Machine-learning estimates, not calculations

[estimated r2SCAN+rVV10] Fe3Al2Si4(010) (Cmcm) on top of Lu2WO6(100) (P2/c) (remark: this method failed a lab check: work of separation): separation work = 1.35 J m⁻²
[estimated r2SCAN+rVV10] Au(111) (Fm-3m) on top of Th3N4(0001) (R-3m) (remark: this method failed a lab check: work of separation): separation work = 1.38 J m⁻²
[estimated r2SCAN+rVV10] P63/mmc Hf(0001) on P6/mmm SrAg5(0001): separation work = 3.03 J m⁻²
[estimated r2SCAN+rVV10] R-3m Th3N4(0001) on Cmc21 Cs2S3(110): separation work = 0.43 J m⁻²
[estimated r2SCAN+rVV10] NbAs(103) (I41md) on top of KBr(100) (Fm-3m) (remark: this method failed a lab check: work of separation): separation work = 0.36 J m⁻²
[estimated r2SCAN+rVV10] ZnO(11-20) (P63mc) on top of Sm2O2S(01-11) (P-3m1): separation work = 1.28 J m⁻²
[estimated r2SCAN+rVV10] Im-3m Mo(111) on I4/mcm Ir3Si(110): separation work = 5.77 J m⁻²
[estimated r2SCAN+rVV10] Y(0001)/LaAlO3(10−14) (remark: this method failed a lab check: a work of adhesion's change between two substrates): ideal work of separation (W_sep) = 2.05 J m⁻²
[estimated r2SCAN+rVV10] Nb2GaC(0001) (P63/mmc) on top of TbMg(111) (Pm-3m): separation work = 3.06 J m⁻²
[estimated r2SCAN+rVV10] V3Sb(100) (Pm-3n) on top of TaAs2(10-1) (C2/m): separation work = 2.58 J m⁻²
[estimated r2SCAN+rVV10] PrMg(100) (Pm-3m) on top of Pt2B(0001) (P63/mmc): separation work = 3.56 J m⁻²
[estimated r2SCAN+rVV10] NbN(10-10) (P-6m2) on top of CrSb(10-10) (P63/mmc): separation work = 1.56 J m⁻²
[estimated r2SCAN+rVV10] Hf2Ge(112) (I4/mcm) on top of AgI(111)B (F-43m) (remark: this method failed a lab check: work of separation): separation work = 1.21 J m⁻²
[estimated r2SCAN+rVV10] TaTe2(20-1) (C2/m) on top of CaSb2O6(10-11) (P-31m) (remark: this method failed a lab check: work of separation): separation work = 0.32 J m⁻²
[estimated r2SCAN+rVV10] IrGe4(10-11) (P3121) on top of LaTe(100) (Fm-3m): separation work = 1.57 J m⁻²
[estimated r2SCAN+rVV10] W(110) (Im-3m) on top of BaAg5(0001) (P6/mmm): separation work = 2.89 J m⁻²
[estimated r2SCAN+rVV10] Pd(100) (Fm-3m) on top of Bi(0001) (R-3m): separation work = 2.12 J m⁻²
[estimated r2SCAN+rVV10] Fm-3m Pd(100) on Fm-3m Co2MnSi(110): separation work = 4.43 J m⁻²
[estimated r2SCAN+rVV10] Ca(111) on SnO2(110) (rutile structure) (remark: this method failed a lab check: a work of adhesion's change between two substrates): ideal work of separation (W_sep) = 3.24 J m⁻²
[estimated r2SCAN+rVV10] PbSe(100) (Fm-3m) on top of ZnAl2Te4(100) (I-4): separation work = 0.21 J m⁻²
[estimated r2SCAN+rVV10] Co(0001) (P63/mmc) on top of ZrS2(0001) (P-3m1) (remark: this method failed a lab check: work of separation): separation work = 1.27 J m⁻²
[estimated r2SCAN+rVV10] MoSi2(101) (I4/mmm) on top of BaBr2(101) (Pnma) (remark: this method failed a lab check: work of separation): separation work = 0.5 J m⁻²
[estimated r2SCAN+rVV10] K2Se(110) (Fm-3m) on top of AlGaAs2(001) (P-4m2) [zincblende (100)]: separation work = 0.69 J m⁻²
[estimated r2SCAN+rVV10] Ta2Se(001) (P4/nmm) on top of TiO2(100) (P42/mnm) (remark: this method failed a lab check: work of separation): separation work = 0.36 J m⁻²